Estimates, from a fitted model

For each compound: ML-estimated elastic modulus E [GPa]; ML-estimated Debye temperature Θ_D [K]; ML-estimated average volume per atom [Å³]; ML-estimated formation energy [eV per atom]; ML-estimated bulk modulus [GPa]
Cd3CoN | 117 259 16.0 0.02 110
Cr0.7Fe0.3N0.97 | 337 672 9.1 -0.57 220
Pt0.6Ti0.4 (Fm-3m) | 190 272 15.4 -0.89 210
GaFe3S | 168 381 13.1 -0.33 130
Sm2CaAl2O7 | 260 604 11.2 -3.65 170
Fe2Co3Ir | 203 369 12.2 -0.09 190
HfMgTaTiVC5 | 371 576 11.0 -0.67 220
MnSiPd2 | 108 263 14.2 -0.57 150